Machine-learning estimates, not calculations

Q: What does ML-predicted HSE06 give for the nearest-neighbour configuration of the Hf_Y substitutional defect and C on the Y sublattice in cubic Y2O3 (remark: shallow levels aren't counted)?
A: The transition level above valence band (+2/0) is 3.89 eV.

Q: What does surrogate HSE06 give for a N_O substitution next to substitutional tungsten on the zirconium sublattice in Hf0.5Zr0.5O2 in hafnia's polar orthorhombic form, with Hf and Zr in alternate (001) planes (remark: shallow levels aren't counted)?
A: The transition level for -1/-2 relative to the VBM is 5.04 eV.

Q: What does ML-HSE06 give for As on O's site next to O on Ti's site in rutile TiO2 (remark: shallow levels aren't counted)?
A: The +3/+1 level relative to the VBM is 1.99 eV.

Q: What does estimated HSE06 give for Lu at a site normally held by Hf next to a single O interstitial in monoclinic HfO2 (space group P21/c) (remark: shallow levels aren't counted)?
A: The transition level above valence band (+1/0) is 1.19 eV.

Q: What does estimated HSE06 give for the S_O-Ni_i complex in hafnon, HfSiO4 (remark: shallow levels aren't counted)?
A: The transition level above valence band (+4/+3) is 0.5 eV.

Q: What does ML-predicted HSE06 give for the Sr_Zr-Ta_Zr pair in monoclinic ZrO2 (remark: shallow levels aren't counted)?
A: The -1/-2 charge-state transition energy above the VBM is 4.95 eV.

Q: What does ML-estimated HSE06 give for a vacant Ge site next to a Fe_i interstitial in zinc-blende SiGe (space group F-43m) (an ordered alloy) (remark: shallow levels aren't counted)?
A: The transition level above valence band (0/-1) is 0.42 eV.

Q: What does ML-estimated HSE06 give for carbon in place of one silicon atom next to a Zr_Si substitution in β-Si3N4 (space group P63/m) (remark: shallow levels aren't counted)?
A: The location of ε(-1/-2) above the valence band edge is 3.86 eV.

Task: estimate the surrogate HSE06 result for a complex of Be at an interstitial site and Be on the Ga sublattice at nearest-neighbour separation in monoclinic Ga2O3 (remark: shallow levels aren't counted).
Answer: location of ε(+2/+1) above the valence band edge 0.09 eV

Task: estimate the ML-HSE06 result for Te on Si's site next to interstitial Cr in silicon (remark: shallow levels aren't counted).
Answer: +1/0 level, VBM-referenced 1.1 eV

Task: estimate the ML-predicted HSE06 result for the S_N-Sn_Al complex in wurtzite AlN (remark: shallow levels aren't counted).
Answer: 0/-1 level relative to the VBM 5.41 eV

Q: What does estimated HSE06 give for Zn on In's site next to interstitial Ni in bixbyite In2O3 (remark: shallow levels aren't counted)?
A: The transition level above valence band (+1/0) is 2.59 eV.

Task: estimate the surrogate HSE06 result for the Br_N-O_N complex in hexagonal GaN (remark: shallow levels aren't counted).
Answer: energy of the +3/+1 transition above the valence band top 2.41 eV

Task: estimate the surrogate HSE06 result for Ba on Si's site next to a vacancy of N in Si2N2O (space group Cmc21) (remark: shallow levels aren't counted).
Answer: location of ε(-1/-2) above the valence band edge 5.25 eV

Task: estimate the surrogate HSE06 result for the nearest-neighbour configuration of Y at a site normally held by Ce and the Cl interstitial in cubic CeO2 (remark: shallow levels aren't counted).
Answer: +1/0 ionization level above the VBM 0.85 eV

Task: estimate the ML-predicted HSE06 result for a complex of Br replacing a N atom and a Ga atom occupying a B site in bulk hexagonal BN (remark: shallow levels aren't counted).
Answer: transition level for -1/-2 relative to the VBM 5.52 eV

Q: What does ML-estimated HSE06 give for Cl at an interstitial site in the first coordination shell of the Si-on-O substitution in α-Al2O3 (remark: shallow levels aren't counted)?
A: The thermodynamic charge transition level (+1/0) from the valence band is 3.87 eV.

Task: estimate the ML-predicted HSE06 result for one B atom in place of a host In atom as a nearest neighbour of O substituting for P in zinc-blende InP (remark: shallow levels aren't counted).
Answer: transition level above valence band (+1/0) 1.22 eV

Q: What does surrogate HSE06 give for a nearest-neighbor pair of a Nb_Mg substitution and a lithium atom occupying a magnesium site in MgO (space group Fm-3m) (remark: shallow levels aren't counted)?
A: The thermodynamic +1/0 level above the valence band is 4.11 eV.

Task: estimate the ML-estimated HSE06 result for the first-neighbour pair formed by Cu substituting for O and Ni at an interstitial site in cuprite Cu2O (remark: shallow levels aren't counted).
Answer: position of the +2/+1 level above the VBM 0.42 eV

Q: What does ML-predicted HSE06 give for P on C's site next to Zn on C's site in 4H-SiC (remark: shallow levels aren't counted)?
A: The ε(+1/0) above the valence band maximum is 0.91 eV.

Q: What does ML-predicted HSE06 give for a complex of a Ba_Mo substitution and Re replacing a Mo atom in 2H-MoS2 (space group P63/mmc) (remark: shallow levels aren't counted)?
A: The position of the 0/-1 level above the VBM is 0.41 eV.

Q: What does surrogate HSE06 give for S at an O site paired with a Fe interstitial in wurtzite ZnO (remark: shallow levels aren't counted)?
A: The (+2/+1) level measured from the valence band maximum is 1.36 eV.

Q: What does ML-predicted HSE06 give for a C interstitial beside As substituting for Ge in germanium (remark: shallow levels aren't counted)?
A: The position of the +1/0 level above the VBM is 0.38 eV.